Rough figures, taken from calculations and perturbed at random.

Based on approximate HSE06 + spin-orbit coupling, the segregation energy from the bulk for P for Ge in the film (site 6, with 5 Ti, 1 Ge and 1 Si as neighbours) at a contact of amorphous Ti0.50(Si,Ge)0.50 on Si0.5Ge0.5, wide sample 4 is estimated at -1.4 eV.
If approximate r2SCAN (Ansatz, on a learned potential's structure, mesh ang: 32) is used for the second variant of the (21-30) grain boundary in ruthenium with carbon occupying interstice 1, the resulting segregation energy per defect is about -1.74 eV.
As for Se in place of Ge or Si at the interface of Si0.75Ge0.25 on Si(001) (1.69×10¹⁴ per cm²) (remark: the alloy is an ordered stand-in), the energy relative to the main interface site (in place of Si, in the first atomic layer of Si) with approximate r2SCAN comes out at 0.08 eV.
In approximate r2SCAN+rVV10 with HSE06 band edges, the electron barrier associated with a δ-NbN(100) contact on tetragonal Ga2AsP(100) [zincblende (110)] (remark: this method failed a lab check: a barrier's change between two metals on one substrate) is 1.13 eV.
Going by approximate HSE06, the transition level above valence band (+1/0) for substitutional N on the O site paired with an interstitial H atom in quartz-type germanium dioxide should be about 1.24 eV.
